Surrogate-model predictions

{"compound": "4H-CSi", "system": "F_C–Ga_C complex", "method": "ML-HSE06", "binding energy (positive if they attract) (between neutral defects) [eV]": 3.31}
{"compound": "wurtzite GaN", "space_group": "P63mc", "system": "As on Ga's site next to As on N's site", "method": "surrogate HSE06", "remark": "shallow levels aren't counted", "transition level above valence band (+2/0) [eV]": 2.35}
{"compound": "HfZrO4", "space_group": "Pc", "system": "As on Hf's site next to C on Zr's site, an ordered alloy", "method": "ML-estimated HSE06", "remark": "shallow levels aren't counted", "transition level above valence band (-3/-5) [eV]": 4.99}
{"compound": "HfO2", "space_group": "P21/c", "system": "Cu migration by the vacancy mechanism, monoclinic, on Hf's site, paired with a vacancy of Hf, charge -6", "method": "surrogate r2SCAN", "migration barrier [eV]": 2.43}
{"compound": "Si", "system": "O_i–O_i complex", "method": "ML-estimated HSE06", "binding energy (positive if they attract) (O_i(0) + O_i(0) → O_i–O_i(0)) [eV]": 0.64}
{"compound": "α-Al2O3", "system": "V_Al–Ni_i complex", "method": "ML-predicted HSE06", "binding energy (positive if they attract) (Fermi level at the conduction band's bottom) [eV]": 0.86}
{"compound": "rutile O2Sn", "space_group": "P4_2/mnm", "system": "B_Sn–V_Sn complex", "method": "ML-predicted HSE06", "binding energy (positive if they attract) (B_Sn(-1) + v_Sn(-1) → B_Sn–v_Sn(-2)) [eV]": 0.76}
{"compound": "β-N4Si3", "space_group": "P6_3/m", "system": "migration of the Sb interstitial, triply positive", "method": "ML-HSE06", "migration barrier [eV]": 0.39}
{"compound": "beta-Ga2O3", "space_group": "C2/m", "system": "Mo_Ga–Sn_Ga complex", "method": "ML-estimated HSE06", "binding energy (positive if they attract) (between neutral defects) [eV]": -0.03}
{"compound": "anatase TiO2", "space_group": "I41/amd", "system": "N on O's site next to Na on Ti's site", "method": "ML-estimated HSE06", "binding energy (positive if they attract) (Fermi level at mid-gap) [eV]": 2.14}
{"compound": "InGaZnO4", "space_group": "P2/m", "system": "Ba on In's site next to Y on Ga's site, an ordered alloy", "method": "ML-HSE06", "remark": "shallow levels aren't counted", "transition level above valence band (0/-1) [eV]": 0.78}
{"compound": "GaP", "system": "vacancy-assisted diffusion of substitutional Ca on Ga sites, net charge -4", "method": "surrogate HSE06", "migration barrier [eV]": 2.28}
{"compound": "TeZn", "system": "Y_Zn–V_Te complex", "method": "surrogate HSE06", "binding energy (positive if they attract) (Fermi level at the conduction band's bottom) [eV]": 0.94}
{"compound": "AlN", "system": "Fe_Al–V_N complex", "method": "ML-HSE06", "binding energy (positive if they attract) (Fermi level at the conduction band's bottom) [eV]": 1.28}
{"compound": "alpha-quartz O2Si", "space_group": "P3_221", "system": "Ga_Si–H_i complex", "method": "ML-predicted HSE06", "binding energy (positive if they attract) (between neutral defects) [eV]": 6}
{"compound": "cuprite Cu2O", "space_group": "Pn-3m", "system": "migration of the P interstitial, singly positive", "method": "ML-predicted HSE06", "migration barrier [eV]": 0.92}
{"compound": "OZn", "system": "Ca_Zn–Y_Zn complex", "method": "surrogate HSE06", "binding energy (positive if they attract) (between neutral defects) [eV]": 0.01}
{"compound": "diamond-cubic C", "space_group": "Fd-3m", "system": "vacancy-assisted diffusion of substitutional Zn on C sites, net charge 0", "method": "estimated r2SCAN", "migration barrier [eV]": 7.64}
{"compound": "zinc-blende Si0.5Ge0.5", "system": "O_Ge–Li_i complex, ordered alloy", "method": "surrogate HSE06", "binding energy (positive if they attract) (O_Ge(-1) + Li_i(+1) → O_Ge–Li_i(0)) [eV]": 1.24}
{"compound": "monoclinic ZrO2", "space_group": "P21/c", "system": "La on Zr's site next to interstitial O", "method": "ML-estimated HSE06", "binding energy (positive if they attract) (La_Zr(0) + O_i(+2) → La_Zr–O_i(+2)) [eV]": 0.95}
{"compound": "Ge", "system": "B_Ge–Ni_i complex", "method": "ML-HSE06", "binding energy (positive if they attract) (Fermi level at the conduction band's bottom) [eV]": 0.18}
{"compound": "h-BN", "space_group": "P63/mmc", "system": "Si on B's site next to Ti on B's site", "method": "estimated HSE06", "binding energy (positive if they attract) (Si_B(+1) + Ti_B(+1) → Si_B–Ti_B(+2)) [eV]": -0.61}
{"compound": "bixbyite O3Sc2", "space_group": "Ia-3", "system": "migration of the Mn interstitial, triply positive", "method": "ML-estimated r2SCAN", "migration barrier [eV]": 1.33}
{"compound": "hexagonal La2O3", "space_group": "P-3m1", "system": "interstitial Cl next to interstitial Cl", "method": "ML-predicted HSE06", "remark": "shallow levels aren't counted", "transition level above valence band (+1/0) [eV]": 2.45}
{"compound": "2H-WSe2", "space_group": "P63/mmc", "system": "Be on W's site next to Re on W's site", "method": "ML-HSE06", "remark": "shallow levels aren't counted", "transition level below conduction band (-1/-2) [eV]": 0.47}
{"compound": "AsGa", "system": "Sc_Ga–Li_i complex", "method": "ML-estimated HSE06", "binding energy (positive if they attract) (Sc_Ga(0) + Li_i(+1) → Sc_Ga–Li_i(+1)) [eV]": 0.07}
{"compound": "MgO", "space_group": "Fm-3m", "system": "As migration by the interstitial mechanism, rock-salt, charge +5", "method": "surrogate r2SCAN", "migration barrier [eV]": 3.25}
{"compound": "zinc-blende InP", "space_group": "F-43m", "system": "As on In's site next to N on P's site", "method": "ML-estimated HSE06", "binding energy (positive if they attract) (As_In(+1) + N_P(0) → As_In–N_P(+1)) [eV]": 0.28}
{"compound": "CaF2", "space_group": "Fm-3m", "system": "Mg_Ca–Ta_Ca complex", "method": "ML-HSE06", "remark": "shallow levels aren't counted", "transition level above valence band (+2/+1) [eV]": 5.09}
{"compound": "α-quartz GeO2", "space_group": "P3_121", "system": "N_O–Ta_Ge complex", "method": "estimated HSE06", "binding energy (positive if they attract) (N_O(+1) + Ta_Ge(+1) → N_O–Ta_Ge(+2)) [eV]": -0.86}
{"compound": "2H-MoS2", "system": "Ta_Mo–Ta_Mo complex", "method": "estimated HSE06", "remark": "shallow levels aren't counted", "transition level below conduction band (-1/-2) [eV]": 1.08}
{"compound": "HfO4Si", "space_group": "I4_1/amd", "system": "N_O–Nb_Hf complex", "method": "ML-predicted HSE06", "remark": "shallow levels aren't counted", "transition level above valence band (+5/+3) [eV]": 0.54}